compound & space group & theory & remark & highest optical phonon frequency at Γ [1/cm] \\
\hline
Ba2CaN2 & I4/mmm & ML-DFT (r2SCAN) & without LO-TO splitting & 444 \\
Cs3SbTe4 & Pmn21 & ML-r2SCANh & without LO-TO splitting & 196 \\